Approximate values from a learned model for real and hypothetical materials (not simulated directly).

According to ML-r2SCAN+rVV10, amorphous 44.9P2O5-40.6MgO-14.5ZrO2 (mol%) (remark: a learned potential made the glass) has a gravimetric density of 2.9 g/cc.
At the ML-r2SCAN+rVV10 level, double-layer CdSO3(H2O) (remark: this method failed a lab check) shows a W_sep of 0.35 J/m².
According to ML-r²SCAN, a La3Se4 contact to InAlAs2 (001) has an interface energy of 0.5 J/m².
At the ML-PBEsol level, Y3GeAs2 (space group P6_3/mmc) shows an electron-phonon resistivity at 300 K of 40 μΩ-cm.
According to ML-r²SCAN, Na2TiAlSnRhO8 (space group P-1) has a formation enthalpy of -2.3 eV per atom.
According to ML-r²SCAN, a-C75Mo25 (mass density 2.608 g cm⁻³) (remark: a learned potential made the glass) has a static k value of 16.
According to ML-r²SCAN, amorphous 98.5SiO2-1.5Y2O3 (mol%) (remark: a learned potential made the glass) has an energy of formation of -2.9 eV per atom.
According to ML-r2SCAN+rVV10, Zr2WSe7 (space group P-3m1) has a formation enthalpy of -1.0 eV per atom.
According to ML-r²SCAN, amorphous Hf60Ge24La16 oxide (remark: a learned potential made the glass) has a static k value of 17.
At the ML-r2SCAN+rVV10 level, Bi2VAsO8 (space group P-1) shows a bulk modulus of 111 GPa.
At the ML-r2SCAN+rVV10 level, Cd3FeNiHg3S8 (space group P213) shows a direction-averaged phonon thermal conductivity of the isotopically pure crystal at 300 K from the Boltzmann transport equation with r2SCAN of 0.7 W/(m·K).
At the ML-r2SCAN+rVV10 level, RuAl (110) on a PdSi (011) substrate (remark: this method failed a lab check) shows an ideal work of separation of 3.4 J/m².
According to ML-r²SCAN, amorphous 63.8SnO2-23.4GeO2-6.4In2O3-6.4CaO (mol%) (remark: a learned potential made the glass) has a static k value of 13.
At the ML-r2SCAN+rVV10 level, a neutral vacancy on the P sublattice in ScPS (space group Pnma) (P-rich) shows a formation energy E_f of 1.0 eV.
According to ML-r²SCAN, a-Si34Nb8Te58 (remark: a learned potential made the glass) has a static k value of 12.
At the ML-r²SCAN level, zirconium hafnium nitride (Zr3HfN) (space group Imma) shows a formation enthalpy of -0.8 eV per atom.
At the ML-r²SCAN level, WIr on Ga2AsSb(001) shows an interface energy of 1.1 J/m².
At the ML-r2SCAN with HSE06 band edges level, a native In interstitial in perovskite SmInO3 (in the growth that favours it most) (remark: further charges may be stable) shows a ΔH_f (E_F = E_VBM + E_g/2) of 3.4 eV.
At the ML-r2SCAN+rVV10 with HSE06 band edges level, an orthorhombic LaScO3 (001)/orthorhombic Bi2SiO5 (100) junction, coincidence cell 4 shows a VBO (LaScO3 relative to Bi2SiO5) of -0.1 eV.
According to ML-HSE06 + SOC, the InGaAs (In fraction 0.9375)/In0.75Al0.25As0.375P0.625 heterojunction, pseudomorphic on GaSb(001) (remark: this method failed a lab check) has a VBO (In0.9375Ga0.0625As relative to In0.75Al0.25As0.375P0.625) of 0.2 eV.
According to ML-r2SCAN+rVV10, potassium lead tin fluoride (K8Pb3SnF16) (space group C2/m) has a shear modulus G of 14 GPa.
At the ML-r2SCAN+rVV10 level, SrYAgTe2S (space group Cmcm) shows a hole effective mass of 0.6 m_e.
At the ML-r2SCAN+rVV10, quasi-harmonic to first order level, Sb4Te3 (space group R-3m) shows a r2SCAN-calculated average linear thermal expansivity at T = 300 K of 15 ppm/°C.
At the ML-r2SCAN+rVV10 level, lithium beryllium bromide (Li2BeBr4) (space group I-42m) shows an electron band mass of 0.4 m_e.
According to ML-r2SCAN+rVV10, barium monogermanide (space group Pnma) has a shear modulus G of 22 GPa.
According to ML-r²SCAN, a HfSi2 contact to 6H-SiC (0001) has an interface energy of 1.7 J/m².
At the ML-optB86b-vdW level, sodium cerium gallium sulfide (NaCeGa4S8) (space group Fddd) shows a predicted band gap E_g of 0.5 eV.
At the ML-HSE06 + SOC level, the InAlSb (In fraction 0.375)/InAlP (In fraction 0.6875) heterojunction, pseudomorphic on Ge(110) (remark: this method failed a lab check) shows a CBO (In0.6875Al0.3125P relative to In0.375Al0.625Sb) of 0.4 eV.
At the ML-r2SCAN+rVV10 level, the TeC6As2H18Cl4 (100) surface (space group P2_1/c) shows a surface energy per unit area of 0.1 J/m².
At the ML-r2SCAN+rVV10 level, P-6m2 WN(0001) on Fm-3m Rh(111) (remark: this method failed a lab check) shows an ideal work of separation of 6.4 J/m².
According to ML-r²SCAN, largely disordered Be3W on an amorphous Al2O3 substrate (remark: a learned potential made the glass; this method failed a lab check) has a Φ_m,eff of 4.0 eV.
At the ML-r2SCAN with HSE06 band edges level, MgRh on GaSb(001) (remark: this method failed a lab check) shows a φ_Bn of 0.4 eV.